| Crystal | Symmetry | Case | Method | Remark | (0/-) acceptor level below the conduction band [eV] |
|---|---|---|---|---|---|
| K₃PS₄ | No. 215 | vacant K site | ML-r²SCAN with HSE06 band edges | further charges may be stable | 2.95 |
| Na₂Sr₂AlAgP₆ | No. 72 | Au atom occupying an Al lattice site | ML-r²SCAN with HSE06 band edges | further charges may be stable | 0.92 |
| AlTe | No. 160 | vacant Te site | ML-DD-RSH-CAM | further charges may be stable | 0.74 |
| Ge₂SiAs₃ | No. 12 | O atom occupying an As lattice site | ML-r²SCAN+rVV10 with HSE06 band edges | further charges may be stable | 0.61 |
| chalcopyrite BeSnP₂ | - | P self-interstitial | ML-DFT-HSE06 | further charges may be stable | 0.41 |
| MgHg₂CdTe₄ | No. 121 | Li atom occupying a Hg lattice site | ML-r²SCAN+rVV10 with HSE06 band edges | further charges may be stable | 1.10 |
| BaO | No. 194 | Zn atom occupying an O lattice site | ML-r²SCAN with HSE06 band edges | further charges may be stable | 0.56 |
| Mg₂NF | No. 141 | vanadium atom occupying a Mg lattice site | ML-DD-RSH-CAM | further charges may be stable | 0.34 |
| In₂SiSe | No. 122 | Si antisite on the Se site | ML-r²SCAN with HSE06 band edges | further charges may be stable | 0.76 |
| YHo₃Se₆ | No. 11 | Ti atom occupying a Ho lattice site | ML-DFT-HSE06 | further charges may be stable; 4f levels left out | 0.19 |
| YIn₃N₄ | No. 215 | N antisite on the Y site | ML-r²SCAN with HSE06 band edges | further charges may be stable | 0.01 |
| NaErS2 | R-3m | N on S's site | ML-r²SCAN with HSE06 band edges | further charges may be stable; 4f levels left out | 2.56 |
| Li₂MnNpS₄ | No. 10 | Li antisite on the Np site | ML-DD-RSH-CAM | further charges may be stable | 1.55 |
| ErAl₂Cu₅GeSe₉ | No. 29 | Cu antisite on the Er site | ML-r²SCAN with HSE06 band edges | further charges may be stable; 4f levels left out | 1.49 |
| SrAgAsO₄ | No. 63 | Si atom occupying an As lattice site | ML-r²SCAN with HSE06 band edges | further charges may be stable | 2.19 |
| CaSi(BO₃)₂ | No. 148 | Al atom occupying a B lattice site | ML-DFT-HSE06 | further charges may be stable | 1.24 |
| MgZn₃Se₄ | No. 215 | Ni atom occupying a Mg lattice site | ML-r²SCAN with HSE06 band edges | further charges may be stable | 0.55 |
| HgMgSe₂ | No. 122 | Se antisite on the Hg site | ML-r²SCAN+rVV10 with HSE06 band edges | further charges may be stable | 0.13 |
| Co₃MnS₄ | No. 215 | Co antisite on the S site | ML-r²SCAN with HSE06 band edges | further charges may be stable | 0.63 |
| Sr3ZrSe5 | P21/c | Zr on Sr's site | ML-DD-RSH-CAM | further charges may be stable | 0.09 |
| Zn2(Se2O5)(SeO3) | P-1 | Cl on O's site | ML-r²SCAN with HSE06 band edges | further charges may be stable | 1.99 |
| Ag₂Tl₂TeS₃ | No. 5 | N atom occupying a Te lattice site | ML-r²SCAN with HSE06 band edges | further charges may be stable | 0.54 |
| Ta₂Ni₃S₈ | No. 55 | Hg atom occupying a Ta lattice site | ML-DFT-HSE06 | further charges may be stable | 0.47 |
| Zr₃TiO₈ | No. 121 | Ti antisite on the Zr site | ML-DFT-HSE06 | further charges may be stable | 1.10 |